# Values estimated by a neural network for real and hypothetical materials (not first-principles results)

ML-r2SCAN meta-GGA run on Zn5Cu10Si3Ni4 (#164) finished: plasma frequency = 6.01 eV
ML-r2SCAN meta-GGA run on VSi3 (#139) finished: plasma frequency = 3.51 eV
ML-r2SCAN meta-GGA run on Pu3PaAg4S8 (#166) finished: plasma frequency = 0.66 eV
ML-r2SCAN meta-GGA run on LaCu4Al (I4mm) finished: plasma frequency = 4.46 eV
ML-r2SCAN meta-GGA run on Sn4ZnNi3Sr2 (#115) finished: plasma frequency = 4.67 eV
ML-r2SCAN meta-GGA run on NiSbTe (#10) finished: plasma frequency = 4.61 eV
ML-r2SCAN meta-GGA run on B3Cu2Au (P-3m1) finished: plasma frequency = 4.69 eV
ML-r2SCAN meta-GGA run on Rh5NbSc4 (#123) finished: plasma frequency = 4.09 eV
ML-r2SCAN meta-GGA run on In7Cu5Ni2Rh (P-3m1) finished: plasma frequency = 6.17 eV
ML-r2SCAN meta-GGA run on PtNiY3 (#164) finished: plasma frequency = 3.18 eV
ML-r2SCAN meta-GGA run on Pt9Pd2Sn6Ag4 (#164) finished: plasma frequency = 4.98 eV
ML-r2SCAN meta-GGA run on Ti5Bi (P-62m) finished: plasma frequency = 2.34 eV
ML-r2SCAN meta-GGA run on In6Ca5 (#71) finished: plasma frequency = 3.96 eV
ML-r2SCAN meta-GGA run on In7Cr3Sc14Hf7C8 (#47) finished: plasma frequency = 1.77 eV
ML-r2SCAN meta-GGA run on Cu5SrAs2 (#71) finished: plasma frequency = 4.29 eV
ML-r2SCAN meta-GGA run on TaNi15Zn4 (P4/mmm) finished: plasma frequency = 3.14 eV